# Machine-learning estimates

When the amorphous TmPO4/GaN heterojunction is calculated with ML-r²SCAN with hybrid band edges (remark: a learned potential made the glass; this method failed a lab check; 4f levels left out), the CBO (barrier for electrons) is 3.56 eV.

When the ZnTe0.375S0.625/Ge heterojunction, pseudomorphic on Si0.03Ge0.97(001) is calculated with ML-HSE06 + spin-orbit coupling (remark: this method failed a lab check), the valence band offset ΔEv (positive if lower in the second layer) is -1.03 eV.

When amorphous Pr2O3 on GaN is calculated with ML-r²SCAN with hybrid band edges (remark: a learned potential made the glass; this method failed a lab check; 4f levels left out), the CBO (barrier for electrons) is 1.36 eV.

We ran ML-r²SCAN+rVV10 on the interface between Os (0001) and Y2O3 (110) (remark: this method failed a lab check) and found that its interfacial cleavage energy is 1.46 J/m².

When amorphous Al0.9B0.1O1.5 on 4H-SiC is calculated with ML-r²SCAN with hybrid band edges (remark: a learned potential made the glass; this method failed a lab check), the CBO (barrier for electrons) is 1.11 eV.

When glassy (SiO2)0.658(Al2O3)0.161(B2O3)0.141(Bi2O3)0.04 is calculated with ML-r²SCAN+rVV10 (remark: a learned potential made the glass), the Young modulus is 59 GPa.

We ran ML-r²SCAN on glassy ZrO1.43N0.38 (remark: a learned potential made the glass) and found that its static dielectric constant is 27.0.

We ran ML-HSE06 on a (310) slab of Ac4Al3CrO12 (Im-3m, #229) (from the bulk band edges) and found that its E_vac − E_VBM is 5.94 eV.